Approximate values: calculated results with some random noise added.

With the approximate r²SCAN+rVV10 functional, the separation work for cubic AlP(110) on a rhombohedral ZnSnO$_{3}$(11$\bar{2}$0) substrate works out to 1.8 J/m^2.
For reference, the approximate HSE06 association energy (neutral pair from neutral constituents, positive if bound) for Mg on Al's site next to Zr on Al's site in α-Al2O3 (R-3c) is 5.37 eV.
The separation work obtained with approximate r²SCAN+rVV10 for tetragonal V$_{3}$B$_{2}$(100) on a monoclinic LuNbO$_{4}$(110) substrate (remark: this method failed a lab check: work of separation) is 2.08 J/m^2.
If approximate r2SCAN is used for germanium in cobalt at 700 K, the resulting solute segregation energy at the strongest trapping site is -0.40 eV.
Q: What is the approximate HSE06 (1+/1-) charge transition level below the CBM for Zr on Si's site next to interstitial K in α-quartz SiO2 (P3221) (remark: the host may rearrange around Zr_Si–K_i(-1); Zr_Si–K_i(-1) may not be converged)? A: 0.62 eV.
Approximate r²SCAN+rVV10 with HSE06 band edges valence band offset ΔE$_{v}$ (positive if lower in CaH$_{2}$) for orthorhombic CaH$_{2}$(100) with a NaCl-type TbN(100) overlayer (remark: 4f levels left out): about 1.39 eV.
Our approximate HSE06 estimate of the migration energy barrier along the [0 1 0] direction for beryllium diffusing interstitially in β-Ga$_{2}$O$_{3}$ (q = +2) is 0.84 eV.
We consider magnesium substituting for silicon adjacent to phosphorus substituting for silicon in β-Si$_{3}$N$_{4}$, for which the approximate HSE06 association energy (Mg$_{\mathrm{Si}}$ (q = -2) + P$_{\mathrm{Si}}$ (q = +1) ⇌ (Mg$_{\mathrm{Si}}$–P$_{\mathrm{Si}}$) (q = -1), positive if bound) is about 1.84 eV.
